compound & functional & remark & hole barrier from the first layer into the second [eV] \\
\hline
Hg0.3125Mg0.6875Se0.9375Te0.0625/CdS on ZnTe(001) & ML-HSE06 with spin–orbit coupling & this method failed a lab check & 0.30 \\
In0.1875Al0.8125As0.75P0.25–AlSb0.6875As0.3125 heterointerface, coherently strained to (001)-oriented GaAs & ML-HSE06 with spin–orbit coupling & this method failed a lab check & -0.99 \\